# Predictions of a model fitted to DFT for real and hypothetical materials

compound	space group	case	functional	remark	defect formation energy E^f for a mid-gap Fermi level [eV]
Ba2InO3F	P4/nmm, #129	magnesium at the indium position, in the growth regime where the defect forms most readily	ML-r2SCAN with HSE06 band edges	further charges may be stable	-0.41